Estimated by a model fitted to DFT

YIr2(110)/TaB2(10-12)
functional: estimated r2SCAN+rVV10
work of separation: 4.27 J/m²

Zn2SnO4(101) [spinel (111)]/HfS2(0001)
functional: estimated r2SCAN+rVV10
work of separation: 0.53 J/m²

B-terminated MgB2(10−14) covered by NiAl(110)
functional: estimated r2SCAN+rVV10
remark: this method has passed no lab check, and failed one on pairs that react
work of separation: 2.16 J/m²

TiC(100)/Ga4GeO8(20-1)
functional: estimated r2SCAN+rVV10
remark: this method failed a lab check: work of separation
work of separation: 0.62 J/m²

NdB6(111)/LiNbO2(0001)
functional: estimated r2SCAN+rVV10
remark: this method failed a lab check: work of separation
work of separation: 1.16 J/m²

Pt(001) on MoC(10−11) (tungsten carbide structure)
functional: estimated r2SCAN+rVV10
remark: this method has passed no lab check, and failed one on pairs that react
work of separation: 4.87 J/m²

Ni3S2(10-11)/HfSi2(001)
functional: estimated r2SCAN+rVV10
work of separation: 2.02 J/m²

RbDyS2(10-11)/NaHoS2(10-14)
functional: estimated r2SCAN+rVV10
work of separation: 0.4 J/m²

BaAg5(0001)/LiCoO2(0001)
functional: estimated r2SCAN+rVV10
remark: this method failed a lab check: work of separation
work of separation: 1.26 J/m²

P21/m Ta2Se3(10-1) on P4132 Ta3Al2C(100)
functional: estimated r2SCAN+rVV10
work of separation: 1.61 J/m²

Ba4As2O(001)/Cu2CdSnS4(001)
functional: estimated r2SCAN+rVV10
work of separation: 0.84 J/m²

GaPO4(01−12) covered by Hf(0001)
functional: estimated r2SCAN+rVV10
remark: this method failed a lab check: a work of adhesion's change between two substrates
work of separation: 2.59 J/m²

Pm-3m ScPd3(100) on P4/mmm CoPt(001)
functional: estimated r2SCAN+rVV10
work of separation: 3.64 J/m²

In(101)/AgBr(110)
functional: estimated r2SCAN+rVV10
remark: this method failed a lab check: work of separation
work of separation: 0.8 J/m²

Fm-3m DyH2(111) on P-3m1 Ta2C(0001)
functional: estimated r2SCAN+rVV10
work of separation: 2.59 J/m²

Ir(111)/LaN(100)
functional: estimated r2SCAN+rVV10
remark: this method failed a lab check: work of separation
work of separation: 2.25 J/m²